Estimates, from a fitted model

# ML-estimated atomic volume [Å³]; ML-estimated highest zone-centre phonon frequency [wavenumbers]; ML-estimated melting point [K]; ML-estimated formation enthalpy [eV/atom]; ML-estimated Debye temperature Θ_D [K]
KI₃O₈: 16.5 820 683 -0.63 210
CdAgSb: 23 140 831 -0.06 166
Al₆Si₃Ga: 18.1 380 832 -0.02 429
Zn₁₁Sn₁₈B₈: 19.5 520 697 0.02 261
Ba₂Nb₆Hf₂O₂₁: 13.8 920 1864 -3.2 423
SrNa2CrN3: 15.3 870 1249 -0.66 392
KBa₄Sb₃O₁₂: 15.1 780 1810 -2.5 395
KSnAsS₃: 27 380 779 -0.68 190
TiZn: 15.6 260 1397 -0.23 382
K₂MnFeC₆N₆: 16.4 1900 813 -0.17 322
BaTm6Si7O24: 12.9 1100 1973 -3.6 467
Li₂Mg₅O₁₄Si₄: 10.3 1000 1708 -3.1 733
RbMo₂VO₉: 15.8 1100 999 -2.2 283
Cs₂Ni₂H₁₈N₃F₁₅: 10.8 2600 521 -1.6 289
MgAlP: 19.3 380 1395 -0.55 439
Cr3H16C4Se4N4: 11.6 2700 636 -0.24 272
Na₂Sr₂Si₂O₇: 13.9 970 1510 -3.1 452
NaPC₃H₈NO₆: 9.3 3100 519 -1.1 359
EuC2S2O2: 17.7 1600 818 -1.4 235
ScSe₂H₅O₈: 11.4 2200 645 -1.4 330
Na₄Ge₃Pt₂O₁₂: 12.5 800 1252 -1.7 366
NiSb₂N₂O₃: 15.2 1000 972 -0.65 267
MnC6I0.94Br0.06N4O: 19.6 2400 668 0.11 208
AgInMo₂O₈: 13.0 910 1148 -1.7 299
Cs₄O₄S: 26 900 891 -1.8 154
Ca6Co3Ge6O5: 17.5 560 1408 -1.6 356
YCdF₆: 13.7 530 1018 -3.4 294
Al₂Pd₃S₂: 16.3 410 1178 -0.78 247
K4Ti5O12: 13.9 870 1493 -3.0 473
Au₁₀Ba₄In₃: 24 160 1158 -0.59 145
NaCrFe₅O₁₂F: 11.6 860 1314 -1.7 484
H₄AgZr₂S₂N₃: 13.6 2300 1015 -0.8 307